Surrogate-model predictions

[ML-r2SCAN+rVV10] monoclinic Pt3Si(10-1) on top of orthorhombic Pd2B(101): work of interfacial separation = 2.79 J/m2
[ML-r2SCAN+rVV10] hexagonal NbSe2(0001) on top of cubic LaP(100) (remark: this method failed a lab check: work of separation): work of interfacial separation = 0.89 J/m2
[ML-r2SCAN+rVV10] cubic ZrOS(110) on top of cubic KMgF3(110): work of interfacial separation = 1.13 J/m2
[ML-r2SCAN+rVV10] tetragonal NbTe4(100) on top of tetragonal Nb4O5(100): work of interfacial separation = 1.95 J/m2
[ML-r2SCAN+rVV10] P63/mcm Ti5Si3(0001) on I41/a CaZnF4(112) (remark: this method failed a lab check: work of separation): work of interfacial separation = 1.63 J/m2
[ML-r2SCAN+rVV10] hexagonal TiB2(10-11) on top of rhombohedral PdCoO2(0001): work of interfacial separation = 4.84 J/m2
[ML-r2SCAN+rVV10] orthorhombic Cu3Ge(100) on top of cubic AuZn(111): work of interfacial separation = 2.12 J/m2
[ML-r2SCAN+rVV10] Al(111) on Nb2C(01−12) (anti-CdI2 type) (remark: this method has passed no lab check, and failed one on pairs that react): work of separation (WoS) = 3.27 J/m2
[ML-r2SCAN+rVV10] Re(0001) on ZrO2(001) (tetragonal zirconia structure) (remark: this method failed a lab check: a work of adhesion's change between two substrates): work of separation (WoS) = 1.51 J/m2
[ML-r2SCAN+rVV10] rhombohedral Bi(0001) on top of hexagonal WC(10-11): work of interfacial separation = 1.63 J/m2
[ML-r2SCAN+rVV10] trigonal SiTe2(0001) on top of tetragonal MoO2(001): work of interfacial separation = 0.94 J/m2
[ML-r2SCAN+rVV10] Ga(010) on HfN(110) (rock salt type) (remark: this method has passed no lab check, and failed one on pairs that react): work of separation (WoS) = 2.59 J/m2
[ML-r2SCAN+rVV10] trigonal Hf2N2S(0001) on top of cubic SrF2(111): work of interfacial separation = 0.6 J/m2
[ML-r2SCAN+rVV10] hexagonal WC(10-10) on top of cubic CuBr(110) (remark: this method failed a lab check: work of separation): work of interfacial separation = 1.25 J/m2
[ML-r2SCAN+rVV10] orthorhombic LaGaO3(001) on top of cubic GaP(110): work of interfacial separation = 1.47 J/m2
[ML-r2SCAN+rVV10] F-43m AlP(110) on R-3m Bi2Te2Se(0001): work of interfacial separation = 0.29 J/m2